Estimates for ideal, clean interfaces

Pd3S (001)/MoO3 (100) stack by estimated r2SCAN+rVV10 (remark: this method failed a lab check: work of separation) -> W_sep 0.98 J/m^2